Values estimated by a neural network for materials that may not exist (not calculations):

crystal	symmetry	case	theory	remark	result
1L-TiS3/Pt(100) interface	-	-	ML-r2SCAN+rVV10	-	unrelaxed interfacial cleavage energy 2.16 J m-2
CaHfO3/SrZrO3 on SrZrO3(001)	-	-	an ML model of a dielectric-dependent hybrid+SOC	this method failed a lab check	valence-band offset (CaHfO3 minus SrZrO3) 0.12 eV
In0.25Al0.75As/In0.375Al0.625As0.6875Sb0.3125 on InP(001)	-	-	ML-HSE06+SOC	this method failed a lab check	valence-band offset (In0.25Al0.75As minus In0.375Al0.625As0.6875Sb0.3125) -0.44 eV
ordered Ga0.5Al0.5OHBr2	Imma	-	ML-hybrid DFT (HSE06)	-	estimated bandgap 3.94 eV
(Sr,P)O_x-inserted amorphous SiO2/HfO2 (inserted cations: 75% Sr, 25% P)	-	-	ML-DFT (r2SCAN)	a learned potential made the glass; this method failed a lab check; the HfO2 is largely crystalline	shift in threshold voltage -0.944 V
intermetallic Mo2Cr	Cmcm	-	ML-DFT (r2SCAN)	-	enthalpy of formation 0.13 eV/atom
NaCuInBTe4	I-4	(100) surface	ML-r2SCAN+rVV10	-	specific surface energy 0.42 J m-2
HZn8Te6Se3	P1	-	ML-DFT (r2SCAN)	-	electronic contribution to the dielectric constant from r2SCAN 7.71
W	Im-3m	Mo in dilute solid solution	ML-DFT (r2SCAN)	-	E_sol relative to the pure solute element -0.11 eV
titanium niobium arsenide (Ti3NbAs2)	I4mm	-	ML-r2SCAN, quasi-harmonic to first order	-	α_V/3 at 300 K (r2SCAN) 8.3 ppm/K
AlxGa1−xAs (x = 0.25)/Zn0.5Mg0.5S0.875Se0.125 heterojunction on a (110) Si0.5Ge0.5 substrate	-	-	ML-HSE06+SOC	this method failed a lab check	valence-band offset (Al0.25Ga0.75As minus Zn0.5Mg0.5S0.875Se0.125) 1.95 eV
Zn–Te–Se–S glass (23 at.% Zn, 48 at.% Te, 9 at.% Se and 20 at.% S)	-	-	ML-r2SCAN+rVV10	a learned potential made the glass	material density 4.94 g/cm3